Approximate values: calculated results with some random noise added.

Result for the N_C–N_C complex in 4H-carborundum, approximate HSE06 level, association energy ((N_C–N_C)^× formed from N_C^• + N_C^• + 2 e⁻, positive = bound): about 0.11 eV.
The ε(+2/+1) − E_v that approximate HSE06 assigns to the V_Zn–Hf_In complex in monoclinic indium gallium zinc oxide (InGaZnO4) (P2/m, an ordered alloy) (remark: the host may rearrange around Hf_In–v_Zn(+2); a lower state of Hf_In–v_Zn(+2) may be missing; the host may rearrange around Hf_In–v_Zn(+1)) is 0.12 eV.
For the ε(+3/+2) − E_v of the Sn_In–N_O complex in bixbyite indium sesquioxide (Ia-3) (remark: the host may rearrange around N_O–Sn_In(+3)), approximate r2SCAN yields -0.08 eV.
With exchange and correlation described by approximate HSE06, the association energy ((La_Zr–Sr_Zr)′ formed from La_Zr′ + Sr_Zr^×, positive = bound) for La on Zr's site next to Sr on Zr's site in monoclinic ZrO2 (P21/c) (remark: the host may rearrange around La_Zr–Sr_Zr(-1); the host may rearrange around Sr_Zr(0)) is about 0.7 eV.
Q: What is the approximate r2SCAN ε(+7/+5) − E_v for the W_Hf–N_O complex in monoclinic hafnium zirconate (HfZrO4) (Pc, an ordered alloy) (remark: the host may rearrange around N_O–W_Hf(+7); N_O–W_Hf(+7) may not be converged; N_O–W_Hf(+5) may not be converged; a level of N_O–W_Hf may be missing)? A: about 0.1 eV.
The conduction band offset of CaO with respect to Ca3Ti2O7 obtained with approximate r2SCAN+rVV10 with HSE06 band edges for the calcium oxide (100)/Ca3Ti2O7(100) heterojunction is about 1.53 eV.
If you need the valence band offset of LaScO3 with respect to BaZr0.75Ti0.25O3 for the junction between lanthanum scandate and BaZr0.75Ti0.25O3, coherently strained to (001)-oriented BaZr0.75Ti0.25O3, approximate dielectric-dependent hybrid + SOC gives -0.1 eV.
We consider B migration by the vacancy mechanism in Si (Fd-3m, diamond-cubic, on Si's site, paired with a vacancy of Si, charge -1, unpaired electrons: 2), for which the approximate r2SCAN 3D migration barrier is 2.6 eV.
For the H_i–Zn_Ga complex in gallium(III) arsenide (GaAs), the approximate HSE06 association energy (neutral defects, positive = bound) is about 1.8 eV.
The approximate r2SCAN functional places the upper limit on E_mig for (1 0 0) in-plane diffusion for the Sc–vacancy pair moving on the Zr sublattice in monoclinic zirconium oxide (P2_1/c, 5- charge state) (remark: The guest and the vacancy have formal charges of one sign, so they may repel, and be kept together only by the definition) at 2.6 eV.
The ideal work of separation (W_sep) obtained with approximate r2SCAN+rVV10 for nickel disilicide (110)/neodymium metaborate (10-1) (remark: this method failed a lab check: work of separation) is about 0.7 J/m^2.
Evaluating the ε(0/-1) − E_v for the V_N–O_N complex in beta-trisilicon tetranitride with approximate PBE0 gives about 4.23 eV.
The association energy (neutral defects, positive = bound) obtained with approximate HSE06 for the O_i–Zr_Y complex in bixbyite yttrium(III) oxide is about 3.34 eV.
